Machine-learning estimates, not calculations

compound; theory; remark; work of separation [J/m²]
film of rock-salt NbN (100) on TmIn₃ (100); ML-estimated r2SCAN+rVV10; -; 2.22
film of MgI₂ (0001) on SrCaGe (001); ML-estimated r2SCAN+rVV10; -; 0.28
film of TiGa₃ (001) on VB₂ (101̄2); ML-estimated r2SCAN+rVV10; -; 3.8
film of VNi₃ (101) on PdGa (110); ML-estimated r2SCAN+rVV10; -; 3.81
film of FeCo (110) on ZnWO₄ (010); ML-estimated r2SCAN+rVV10; this method failed a lab check: work of separation; 1.28
Sc (0001)–N-terminated Ti₃AlN (111) interface; ML-estimated r2SCAN+rVV10; this method has passed no lab check, and failed one on pairs that react; 3.8
film of VN (100) on Ba₂CaWO₆ (110); ML-estimated r2SCAN+rVV10; this method failed a lab check: work of separation; 2.08
film of Co₂MnGa (110) on ThNiSn (110); ML-estimated r2SCAN+rVV10; this method failed a lab check: work of separation; 2.92
film of V (100) on NiSi₃P₄ (100); ML-estimated r2SCAN+rVV10; this method failed a lab check: work of separation; 3.97
film of TiRe (100) on BaPdS₂ (110); ML-estimated r2SCAN+rVV10; this method failed a lab check: work of separation; 3.29
film of Pt₂Si (101) on Y₂Si₂O₇ (110); ML-estimated r2SCAN+rVV10; this method failed a lab check: work of separation; 0.9
film of RhF₃ (011̄2) on LiO (0001); ML-estimated r2SCAN+rVV10; -; 1.27